Output of a DFT surrogate for possibly hypothetical materials (not first-principles results)

Q: What does ML-GW (G0W0 from r²SCAN) give for Cu3SiO5 [Pmn21]?
A: The estimated band gap is 2.23 eV.

Q: What does ML-HSE06 with spin–orbit coupling give for the interface of In0.625Ga0.375P with Al0.875Ga0.125As, (001) orientation, at the in-plane lattice constant of GaAs (remark: this method failed a lab check)?
A: The hole barrier from the first layer into the second is 0.06 eV.

Task: estimate the ML-r²SCAN result for crystalline Ru on amorphous HfSiO4 with 7 O/nm² between them (remark: a learned potential made the glass).
Answer: unrelaxed work of separation 0.75 J/m²

Q: What does ML-r²SCAN give for BaThB2O6 [R-3, No. 148] (calculated at 300 K)?
A: The isotopically pure lattice thermal conductivity is 1.57 W/(m K).

Q: What does ML-r²SCAN+rVV10 with HSE06 band edges give for monolayer SnO on Zr(10-10) (remark: this method failed a lab check)?
A: The electron barrier is 1.88 eV.

Q: What does ML-HSE06 with spin–orbit coupling give for the interface of In0.3125Ga0.6875Sb with Zn0.375Mg0.625Te, (001) orientation, at the in-plane lattice constant of CdS0.5Te0.5 (remark: this method failed a lab check)?
A: The electron barrier from the first layer into the second is 0.90 eV.

Task: estimate the ML-r²SCAN+rVV10 result for a-Se0.53Sb0.25Te0.22 (remark: a learned potential made the glass).
Answer: Young's modulus 19.3 GPa

Q: What does ML-r²SCAN+rVV10 give for ZrNCl monolayer in contact with Cu3Au(111)?
A: The unrelaxed work of separation is 0.35 J/m².